A fitted model's guesses for real and hypothetical materials (not simulated directly):

When PtSr3Se2 (space group Immm, no. 71) is calculated with ML-r2SCAN+rVV10, the vibrational free energy (50 K) is 18.9 meV/atom.
When RhMoO4 (space group P2_1/c, no. 14) is calculated with ML-r2SCAN+U, the vibrational free energy (50 K) is 74.1 meV/atom.
When AuCsSe (space group Pmma, no. 51) is calculated with ML-r2SCAN+rVV10, the vibrational free energy (50 K) is 13.7 meV/atom.
When CsNdS2 (space group R-3m) is calculated with ML-r2SCAN meta-GGA, the vibrational free energy (50 K) is 25.6 meV/atom.
We ran ML-r2SCAN meta-GGA on NbH2AsO4 (space group Pna2_1, no. 33) and found that its vibrational free energy (50 K) is 120.8 meV/atom.
We ran ML-r2SCAN meta-GGA on Sc3O2S2 (space group C2/m) and found that its vibrational free energy (50 K) is 54.7 meV/atom.
We ran ML-r2SCAN meta-GGA on GeNb2O6 (space group R3m, no. 160) and found that its vibrational free energy (50 K) is 65.3 meV/atom.
We ran ML-r2SCAN+U on Sr3CoNb2O9 (space group P-3m1) and found that its vibrational free energy (50 K) is 57.0 meV/atom.
We ran ML-r2SCAN+rVV10 on Bi8Te9 (space group R-3m, no. 166) and found that its vibrational free energy (50 K) is 12.6 meV/atom.
When GaPtGe (space group F-43m) is calculated with ML-r2SCAN meta-GGA, the vibrational free energy (50 K) is 24.3 meV/atom.
We ran ML-r2SCAN meta-GGA on Na2GeBF8 (space group C2/m, no. 12) and found that its vibrational free energy (50 K) is 62.5 meV/atom.
When Ni7Sc9IF40 (space group R3m, no. 160) is calculated with ML-r2SCAN meta-GGA, the vibrational free energy (50 K) is 53.0 meV/atom.
When GaAl3Te2O12 (space group Pnnm, no. 58) is calculated with ML-r2SCAN meta-GGA, the vibrational free energy (50 K) is 85.1 meV/atom.
We ran ML-r2SCAN meta-GGA on ZnMgSe2 (space group Pmn2_1, no. 31) and found that its vibrational free energy (50 K) is 31.1 meV/atom.
When AlCd2AgSe4 (space group I-42m, no. 121) is calculated with ML-r2SCAN+rVV10, the vibrational free energy (50 K) is 26.0 meV/atom.
When Ru3Ca2O8 (space group R-3m, no. 166) is calculated with ML-r2SCAN meta-GGA, the vibrational free energy (50 K) is 67.1 meV/atom.